# Learned estimates of DFT results for known or invented materials

At the ML-r2SCAN level, KTb2CuSe4 [Cmcm] (at 300 K) shows a phonon thermal conductivity of the isotopically pure crystal of 2.10 W/(m K).